Surrogate-model predictions for real and hypothetical materials (not calculations)

compound; symmetry; case; method; remark; result
MnNbO4; I41md; -; ML-r²SCAN+U and HSE06; -; static k value 52
Ni₃Mg₂O₈; C2/m; (021) facet, from the bulk band edges; ML-r²SCAN+U; -; ionization potential (IP) 7.4 eV
Al₆Na₂RbO₁₀Cl; P-1; -; ML-DFT-r2SCAN; -; E_f -3.0 eV atom⁻¹
CuY₂B₄O₁₀; P3m1; -; ML-DD-RSH-CAM with spin-orbit coupling; -; predicted band-gap energy 5.4 eV
amorphous Si72Ca28 oxynitride with 56% N; -; -; ML-r²SCAN+rVV10; a learned potential made the glass; formation energy -2.0 eV atom⁻¹
NaUBaS₃; Cmcm; (130) facet, from the bulk band edges; ML-DFT-HSE06; -; ionization potential (IP) 3.1 eV
PtAu₂IrY₄; R-3m; -; ML-DFT-PBEsol; -; G 38 GPa
non-crystalline Sb₉Te₂₃Se₆₈ (at.%); -; -; ML-r²SCAN+rVV10; a learned potential made the glass; mass per unit volume 4.9 g/cm³
kiddcreekite (WSnCu₆S₈); -; Co at the Cu position (Co_Cu); ML-r²SCAN with HSE06 band edges; further charges may be stable; (1+/0) level relative to the valence band maximum 0.7 eV
PdCd₁₅Te₁₅; Pc; -; ML-DFT-HSE06; -; optical dielectric constant 7.6
AlK₂RbP₂; C2/c; (010) facet; ML-DFT-r2SCAN; -; E_surf 0.2 J m⁻²
W₆Cu₆BiBa₁₁O₃₆; P1; (011) facet, from the bulk band edges; ML-r²SCAN+U; -; ionization potential (IP) 4.2 eV
SmMgCo; Cmcm; (150) surface; ML-DFT-r2SCAN; -; E_surf 1.0 J m⁻²
rhombohedral AgScO₂ (01-12)/cubic SrZrO₃ (100) heterostructure, lattice match 3; -; -; ML-r²SCAN+rVV10 with HSE06 band edges; -; valence band step from SrZrO₃ to AgScO₂ 0.6 eV
In₃Mg₉Ba; C2/m; (20-3) facet; ML-DFT-r2SCAN; -; r²SCAN adsorption energy of F -2.6 eV
V₂ZrSrO₈; I-4m2; O-site vacancy (v_O), at the allowed chemical potentials that minimize its formation energy; ML-r²SCAN with HSE06 band edges; further charges may be stable; energy of defect formation with the Fermi level at the gap centre 0.1 eV
P63/mmc Mg(0001) on P63/mmc Os(10-11); -; -; ML-r²SCAN+rVV10; this method failed a lab check; interface separation energy 3.4 J m⁻²
tetragonal Nb₃Si (100) with a cubic YH₂ (110) overlayer; -; -; ML-r²SCAN+rVV10; this method failed a lab check; interface separation energy 2.4 J m⁻²
YAsO3; R-3; (20-25) surface; ML-r²SCAN+rVV10; -; E_surf 0.5 J m⁻²
Au₁₂VAl₂Be₁₂Hf₉; R3m; -; ML-DFT-r2SCAN; -; room-temperature resistivity 67 μΩ cm
orthorhombic BaAu₂P₄ (001) with a cubic Cu₃Au (100) overlayer; -; -; ML-r²SCAN+rVV10; this method failed a lab check; interface separation energy 2.3 J m⁻²
AlK₂CsO₃; C2/m; (110) facet; ML-DFT-r2SCAN; -; E_surf 0.4 J m⁻²
non-crystalline Si₀.₉₂Zr₀.₀₈O₁.₁₉N₀.₅₄; -; -; ML-r²SCAN+rVV10; a learned potential made the glass; formation energy -2.3 eV atom⁻¹
Pt₆Fe₈Ga₁₅V₆Al; P6/mmm; -; ML-DFT-r2SCAN; -; Drude plasma frequency 1.9 eV